Approximate values: calculated results with some random noise added.

Density functional theory with approximate HSE06 puts the E_bind (neutral pair from neutral constituents, positive if bound) for a nearest-neighbor C_Si–Ge_Si pair in c-Si at -0.22 eV.
With exchange and correlation described by approximate HSE06, the E_bind (neutral pair from neutral constituents, positive if bound) for Bi on Si's site next to interstitial H in diamond cubic Si (Fd-3m) is 2.01 eV.
With approximate HSE06, the E_bind (neutral pair from neutral constituents, positive if bound) for Cu on Zn's site next to a vacancy of Zn in wurtzite ZnO (P63mc) is 0.08 eV.
Property: E_bind (neutral pair from neutral constituents, positive if bound); system: a nearest-neighbor F_O–F_O pair in rutile TiO2 (remark: sensitive to the host's soft mode); approximate HSE06 value: about -0.9 eV.
In the approximate HSE06 description of a nearest-neighbor As_Si–Ga_Si pair in zinc-blende Si0.5Ge0.5 (ordered alloy structure) (remark: As_Si–Ga_Si(0) can rearrange into a lower defect), the E_bind (neutral pair from neutral constituents, positive if bound) is about 1.04 eV.
The approximate HSE06 result for the E_bind (neutral pair from neutral constituents, positive if bound) of a nearest-neighbor Al_La–F_O pair in A-type La2O3 (remark: a level of F_O(0) may be missing) is about 0.63 eV.
Here the E_bind (neutral pair from neutral constituents, positive if bound) for a nearest-neighbor B_Al–Si_Al pair in wurtzite AlN (P63mc, No. 186) is given by approximate HSE06 as about 0.54 eV.
